formula, space group, functional, energy of the lowest plasmon mode [eV]
YRuAl11, C2/m, ML-r2SCAN, 16.3